# Neural-network predictions for possibly hypothetical materials (not first-principles results)

Crystal, Symmetry, Theory, Predicted Eg [eV]
Zn₂SnRhF₁₂, No. 148, ML-HSE06, 2.43
Tl₂CoSe₂, No. 221, ML-HSE06, 0.66
Al₉GeBi₂Sb₇Te, No. 160, ML-HSE06, 0.99
BaAg₂P₄O₁₂, No. 139, ML-HSE06, 4.60
Ra6Ca4Zn5As10, Ibam, ML-GW (G0W0@r2SCAN), 1.32
Cs₃Mo₂O₈H, No. 12, ML-GW (G0W0@HSE06), 7.71
Rb2U3MnO12, R-3m, ML-HSE06, 2.99
AgCTeO₃F₃, No. 15, ML-HSE06+D3, 3.96
Zn₃AsI₃, No. 6, ML-HSE06, 2.40
Rh2GeS5, C2, ML-HSE06, 1.48
Al₂PH₂I, No. 164, ML-HSE06, 2.79
MgNiCrO(PO4)2, Pnma, ML-HSE06, 2.64
C₁₆H₁₆BrNO, No. 4, ML-HSE06+D3, 4.24
SrMn₃H₂F₁₅, No. 1, ML-HSE06, 3.65
C₂₀H₁₄BeO₁₀, No. 2, ML-HSE06, 3.29
Bi2FeScO6, C2/c, ML-HSE06, 3.45